{"compound": "ZrGeAs", "space_group": "No. 129", "method": "ML-r2SCAN meta-GGA", "plasma frequency [eV]": 4.93}
{"compound": "amorphous Si-La-Y-O-N (cation ratio Si:La:Y = 48:38:14, N/(N+O) = 0.06)", "method": "an ML model of a learned potential", "density [g/cm³]": 4.53}